Approximate values from a learned model for real and hypothetical materials (not simulated directly)

Calculations on Li4Mn3Cu2Sn3Se12 [#14] with ML-r2SCAN yield a predicted band gap of 0.49 eV.